Estimated by a model fitted to DFT

Q: What does ML-estimated HSE06 give for the C interstitial paired with B substituting for Mg at nearest-neighbour distance in MgO (space group Fm-3m) (remark: shallow levels aren't counted)?
A: The (+5/+3) level measured from the valence band maximum is 0.71 eV.

Task: estimate the ML-predicted HSE06 result for Al on Zr's site next to Sn on Zr's site in monoclinic ZrO2 (remark: shallow levels aren't counted).
Answer: E(+1/0) − E_VBM 0.67 eV

Task: estimate the surrogate HSE06 result for the In_Ga-V_Ga complex in hexagonal GaN (remark: shallow levels aren't counted).
Answer: 0/-1 charge-state transition energy above the VBM 1.39 eV

Task: estimate the ML-predicted HSE06 result for a nearest-neighbor pair of substitutional Y on the Hf sublattice and Mg substituting for Hf in hafnon, HfSiO4 (remark: shallow levels aren't counted).
Answer: 0/-1 level relative to the VBM 0.74 eV

Q: What does estimated HSE06 give for a nearest-neighbor pair of the gallium vacancy and substitutional hafnium on the gallium sublattice in zinc-blende GaAs (remark: shallow levels aren't counted)?
A: The location of ε(0/-1) above the valence band edge is 0.21 eV.

Task: estimate the ML-HSE06 result for a Fe atom occupying a Si site paired with O in place of one Si atom in sinoite (Si2N2O) (remark: shallow levels aren't counted).
Answer: 0/-1 level, VBM-referenced 2.44 eV

Q: What does estimated HSE06 give for interstitial Co directly beside a single Cl atom replacing C in 3C-SiC (remark: shallow levels aren't counted)?
A: The transition level above valence band (+3/+2) is 0.9 eV.

Task: estimate the estimated HSE06 result for P substituting for Al next to Hf on the Al sublattice in α-Al2O3 (remark: shallow levels aren't counted).
Answer: thermodynamic +3/+1 level above the valence band 3.96 eV

Task: estimate the estimated HSE06 result for Ta at a site normally held by Y as a nearest neighbour of Sn on the Y sublattice in bixbyite Y2O3 (remark: shallow levels aren't counted).
Answer: 0/-1 level, VBM-referenced 4.89 eV

Task: estimate the ML-estimated HSE06 result for Al substituting for Ge directly beside Li at a site normally held by Ge in quartz-type GeO2 (remark: shallow levels aren't counted).
Answer: position of the -3/-4 level above the VBM 4.63 eV

Task: estimate the ML-HSE06 result for Re on Zr's site next to Y on Hf's site in Hf0.5Zr0.5O2 in hafnia's polar orthorhombic form, with Hf and Zr in alternate (001) planes (remark: shallow levels aren't counted).
Answer: -4/-5 level, VBM-referenced 5.54 eV

Q: What does ML-estimated HSE06 give for Ti on Ce's site next to interstitial N in fluorite CeO2 (remark: shallow levels aren't counted)?
A: The transition level above valence band (+2/+1) is 1.74 eV.

Q: What does ML-estimated HSE06 give for Ag substituting for Hf as a nearest neighbour of a single Cu atom replacing Hf in ferroelectric orthorhombic HfO2 (remark: shallow levels aren't counted)?
A: The transition level above valence band (-5/-6) is 3.47 eV.

Q: What does ML-HSE06 give for a complex of an interstitial Mn atom and substitutional O on the Si site at nearest-neighbour separation in silicon (remark: shallow levels aren't counted)?
A: The 0/-1 thermodynamic level (from VBM) is 1.1 eV.

Q: What does ML-predicted HSE06 give for C on W's site next to Li on W's site in bulk 2H-WSe2 (remark: shallow levels aren't counted)?
A: The thermodynamic -2/-3 level above the valence band is 1.14 eV.

Task: estimate the ML-estimated HSE06 result for O at an interstitial site with Zn on the Si sublattice as its nearest neighbour in α-quartz SiO2 (remark: shallow levels aren't counted).
Answer: energy of the +1/0 transition above the valence band top 1.18 eV

Task: estimate the ML-predicted HSE06 result for C on the Te site next to a F interstitial in zinc-blende CdTe (remark: shallow levels aren't counted).
Answer: transition level above valence band (+1/-1) 0.29 eV

Task: estimate the surrogate HSE06 result for B on W's site next to interstitial N in 2H-WS2 (remark: shallow levels aren't counted).
Answer: transition level above valence band (0/-1) 0.51 eV

Task: estimate the ML-predicted HSE06 result for a nearest-neighbor pair of a V_O vacancy and Cu at a Ga site in β-Ga2O3 (remark: shallow levels aren't counted).
Answer: transition level for +1/0 relative to the VBM 1.85 eV

Task: estimate the estimated HSE06 result for the 1NN complex of Ga at a site normally held by Zn with the Cl_Te substitutional defect in zinc-blende ZnTe (remark: shallow levels aren't counted).
Answer: +2/0 level relative to the VBM 1.27 eV

Q: What does ML-HSE06 give for Lu substituting for Si next to a vacancy on the Zr sublattice in ZrSiO4 (space group I41/amd) (remark: shallow levels aren't counted)?
A: The transition level above valence band (-3/-4) is 2.77 eV.

Q: What does surrogate HSE06 give for the F_i-Li_i complex in SiGe, ordered as zinc blende (the real alloy is random) (remark: shallow levels aren't counted)?
A: The ε(+2/0) above the valence band maximum is 0.06 eV.

Q: What does estimated HSE06 give for a silicon atom occupying a fluorine site beside substitutional oxygen on the fluorine sublattice in alpha-CaF2 (remark: shallow levels aren't counted)?
A: The thermodynamic charge transition level (0/-1) from the valence band is 5.84 eV.

Q: What does ML-HSE06 give for the Fe_B-Li_B complex in bulk hexagonal BN (remark: shallow levels aren't counted)?
A: The -1/-2 level relative to the VBM is 3.14 eV.

Task: estimate the ML-estimated HSE06 result for a complex of Ge on the C site and the C vacancy in C (space group Fd-3m) (remark: shallow levels aren't counted).
Answer: thermodynamic +1/0 level above the valence band 0.3 eV

Q: What does ML-HSE06 give for the Hf_In-V_In complex in bixbyite In2O3 (remark: shallow levels aren't counted)?
A: The transition level above valence band (+2/+1) is 0.49 eV.

Task: estimate the ML-predicted HSE06 result for the In_Ge-Zn_Ge pair in Ge-I (remark: shallow levels aren't counted).
Answer: -2/-3 charge-state transition energy above the VBM 0.61 eV

Q: What does estimated HSE06 give for a nearest-neighbor pair of interstitial aluminum and arsenic on the aluminum site in wurtzite AlN (remark: shallow levels aren't counted)?
A: The +5/+3 ionization level above the VBM is 1.01 eV.

Q: What does surrogate HSE06 give for the Si_Sn-K_i complex in rutile SnO2 (space group P42/mnm) (remark: shallow levels aren't counted)?
A: The transition level above valence band (+2/+1) is 0.22 eV.

Task: estimate the ML-estimated HSE06 result for N on the O sublattice and a single Hf atom replacing Ti side by side in antiferrodistortive SrTiO3 (remark: shallow levels aren't counted).
Answer: +4/+2 thermodynamic level (from VBM) 1.44 eV

Task: estimate the ML-HSE06 result for Be substituting for Si as a nearest neighbour of Nb occupying one Si site in β-Si3N4 (remark: shallow levels aren't counted).
Answer: position of the +1/0 level above the VBM 0.17 eV

Q: What does surrogate HSE06 give for the Sn_Zn-Co_i complex in InGaZnO4 (space group P2/m) (an ordered alloy) (remark: shallow levels aren't counted)?
A: The transition level above valence band (+3/+1) is 2.62 eV.